1. In0.5Ga0.5As/Al0.375Ga0.625As0.5625Sb0.4375 on InP(001): ML-HSE06 + spin-orbit coupling predicted band gap of Al$_{0.375}$Ga$_{0.625}$As$_{0.5625}$Sb$_{0.4375}$ 1.21 eV
2. Pt$_{2}$CuF$_{12}$ [P$\bar{1}$, no. 2]: ML-r2SCAN+U L* 44.1
3. Ir$_{2}$CdZn$_{5}$S$_{9}$ [P$\bar{4}$m2, no. 115]: ML-r2SCAN meta-GGA predicted V(dE_g/dV) -1.08 eV
4. Am$_{4}$Na$_{2}$O$_{7}$ [C2/c, no. 15]: ML-r2SCAN meta-GGA cohesive energy E$_{c}$ 5.24 eV per atom